ErSi on Ge(111) | ML-r²SCAN with HSE06 band edges (remark: this method failed a lab check; 4f levels left out) | Schottky barrier height for electrons: 0.46 eV
ZrBi on Si(110), with segregated Ti | ML-r²SCAN with HSE06 band edges (remark: this method failed a lab check) | Schottky barrier height for electrons: 0.31 eV
film of RhGa on ZnO(000-1) | ML-r²SCAN with HSE06 band edges (remark: this method failed a lab check) | Schottky barrier height for electrons: 0.05 eV
PdTe2 on ZnS(110) | ML-r²SCAN with HSE06 band edges (remark: this method failed a lab check) | Schottky barrier height for electrons: 1.87 eV
LaPt2 on Ge(111) | ML-r²SCAN with HSE06 band edges (remark: this method failed a lab check) | Schottky barrier height for electrons: 0.51 eV
film of Mo2C on diamond(111) | ML-r²SCAN with HSE06 band edges (remark: this method failed a lab check) | Schottky barrier height for electrons: 4.31 eV
film of Mo3S4 on Si(110) | ML-r²SCAN with HSE06 band edges (remark: this method failed a lab check) | Schottky barrier height for electrons: 0.34 eV
film of VRh on ZnTe(110) | ML-r²SCAN with HSE06 band edges (remark: this method failed a lab check) | Schottky barrier height for electrons: 1.04 eV
film of RhPb on 6H-SiC(0001) | ML-r²SCAN with HSE06 band edges (remark: this method failed a lab check) | Schottky barrier height for electrons: 1.09 eV
CaSi2 on F-terminated diamond(110) | ML-r²SCAN with HSE06 band edges (remark: this method failed a lab check) | Schottky barrier height for electrons: 0.91 eV
film of La2Ni3 on Ge(111) | ML-r²SCAN with HSE06 band edges (remark: this method failed a lab check) | Schottky barrier height for electrons: 0.49 eV
V3Pt on 6H-SiC(000-1) | ML-r²SCAN with HSE06 band edges (remark: this method failed a lab check) | Schottky barrier height for electrons: 1.06 eV